formula & symmetry & theory & remark & highest Γ-point phonon frequency [cm^-1] \\
\hline
triclinic C$_{10}$H$_{16}$ZnMo$_{2}$O$_{4}$S$_{4}$ & P$\bar{1}$ & ML-r2SCAN+rVV10 & without LO-TO splitting & 3129 \\
cubic Ba$_{6}$Co$_{3}$FeO$_{12}$ & P23 & ML-r2SCAN+U & without LO-TO splitting & 687 \\
BaF2 & Fm-3m & ML-r2SCAN & without LO-TO splitting & 254 \\
tetragonal K$_{2}$HfMo$_{2}$O$_{9}$ & P4$_{2}$/m & ML-r2SCANh & without LO-TO splitting & 979 \\
monoclinic Na$_{4}$CuAuAs$_{2}$ & C2/m & ML-r2SCAN & without LO-TO splitting & 272 \\
tetragonal Hf$_{5}$Cu$_{4}$ & P4$_{1}$2$_{1}$2 & ML-r2SCAN & without LO-TO splitting & 233 \\
tetragonal Ca$_{3}$ZnTe$_{4}$ & I$\bar{4}$2m & ML-HSEsol & without LO-TO splitting & 212 \\
CdTe & P-43m & ML-r2SCAN+rVV10 & without LO-TO splitting & 140 \\
triclinic CsRbPdPtS$_{3}$ & P$\bar{1}$ & ML-r2SCAN+rVV10 & without LO-TO splitting & 382 \\
monoclinic Sr$_{4}$Te$_{2}$SeO & P2/m & ML-r2SCAN+rVV10 & without LO-TO splitting & 318 \\
ZrTi2Mn2Pd4F24 & P-1 & ML-r2SCAN+rVV10 & without LO-TO splitting & 652 \\
rhombohedral Al$_{8}$C$_{4}$BrCl$_{7}$ & R3c & ML-r2SCAN & without LO-TO splitting & 818 \\
rhombohedral Rh$_{2}$Si$_{3}$Se$_{3}$ & R$\bar{3}$ & ML-HSEsol & without LO-TO splitting & 461 \\
tetragonal LiTlS & P4/nmm & ML-r2SCAN+rVV10 & without LO-TO splitting & 381 \\
cubic K$_{2}$LiAlF$_{6}$ & Fm$\bar{3}$m & ML-r2SCAN & without LO-TO splitting & 591 \\
Cu2(CH4N2O)(CN)2 & P-1 & ML-r2SCAN & without LO-TO splitting & 3565 \\
triclinic Ca$_{2}$YNpN$_{4}$ & P1 & ML-r2SCAN & without LO-TO splitting & 592 \\
trigonal BaSrFe$_{4}$O$_{8}$ & P$\bar{3}$1m & ML-r2SCAN+U & without LO-TO splitting & 807 \\
triclinic MgZnBeO$_{3}$ & P1 & ML-r2SCAN & without LO-TO splitting & 762 \\
monoclinic BaNi(PO$_{4}$)$_{2}$ & C2/m & ML-PBEsol+U & without LO-TO splitting & 1130 \\
tetragonal Pb$_{5}$(PO$_{4}$)$_{3}$I & P4$_{2}$/nbc & ML-r2SCAN & without LO-TO splitting & 1080 \\
tetragonal AgInTb$_{4}$S$_{8}$ & I$\bar{4}$m2 & ML-r2SCAN & without LO-TO splitting & 352 \\
orthorhombic Na$_{2}$AgAs & Cmcm & ML-HSEsol & without LO-TO splitting & 252 \\
Cs3KLa3YS8 & P21 & ML-r2SCAN+rVV10 & without LO-TO splitting & 282 \\